ML estimates (not calculations)

stack of two GeBi2Te4 monolayers
functional: ML-r2SCAN+rVV10
remark: this method failed a lab check
reversible work of separation per unit interface area: 0.314 J m-2

In3As11 (Pbcm)
functional: ML-r²SCAN
heat of formation: -0.10 eV per atom

scheelite-type ZrGeO4 (001)/hexagonal CdSe (10-10) interface
functional: ML-r2SCAN+rVV10 with HSE06 band edges
VBO (ZrGeO4 − CdSe): -2.84 eV

hexagonal BN (0001)/tetragonal TlInSe2 (211)
functional: ML-r2SCAN+rVV10
remark: this method failed a lab check
work of separation (WoS): 0.28 J m-2

Cu3Hg4Ga (Amm2)
functional: ML-r²SCAN
heat of formation: 0.11 eV per atom

amorphous Ge60Se24Te16
functional: ML-r2SCAN+rVV10
remark: a learned potential made the glass
per-atom formation energy: 0.02 eV per atom

MgIn2SnP4 (I-4), (1 1 4) surface
functional: ML-r2SCAN+rVV10
specific surface energy: 0.96 J m-2

Hf5As4 (I4/m), (2 1 0) surface
functional: ML-r²SCAN
specific surface energy: 1.00 J m-2

a-SiO2/a-HfO2 heterostructure with a ternary oxide interlayer of 75 cation% Yb and 25 cation% Nd
functional: ML-r²SCAN
remark: a learned potential made the glass; this method failed a lab check; the HfO2 is largely crystalline
threshold voltage shift: -0.349 V

amorphous Se50Ti32Te13W5 oxide
functional: ML-r2SCAN with HSE06's shift
remark: a learned potential made the glass; this method failed a lab check
estimated band gap energy by the Tauc method: 3.85 eV

RbPuTe4 (P4/nbm), single Pu ↔ Rb site swap, charge: 0
functional: ML-r²SCAN
site-exchange energy for two neighboring atoms: 1.34 eV

Fe(110) on LaGaO3(120) (orthorhombic perovskite structure)
functional: ML-r2SCAN+rVV10
remark: this method failed a lab check
interfacial cleavage energy: 1.86 J m-2

Au5Ir (Cmmm)
functional: ML-r²SCAN
estimated band-gap energy: 0.00 eV

amorphous Al62Si23Ti15 oxide
functional: ML-r2SCAN+rVV10
remark: a learned potential made the glass
gravimetric density: 3.06 g/cc

Fr3La(PO4)2 (P-3m1)
functional: ML-HSE
estimated band-gap energy: 6.10 eV

VCo2Te3H14 (P-3m1)
functional: ML-r²SCAN
estimated band-gap energy: 0.04 eV